Values estimated by a neural network for known or invented materials (not first-principles results).

KTa$_x$Nb$_{1-x}$O$_3$ (x = 0.25)/AgTaO$_3$ heterojunction grown on BaZr$_{0.25}$Ti$_{0.75}$O$_3$(001); an ML model of a dielectric-dependent hybrid + spin-orbit coupling (remark: this method failed a lab check); hole barrier from the first layer into the second: -0.40 eV
Ba$_x$Ca$_{1-x}$TiO$_3$ (x = 0.5)/PbTiO$_3$ heterojunction grown on Sr$_{0.5}$Pb$_{0.5}$Zr$_{0.25}$Sn$_{0.75}$O$_3$(001); an ML model of a dielectric-dependent hybrid + spin-orbit coupling (remark: this method failed a lab check); hole barrier from the first layer into the second: -0.81 eV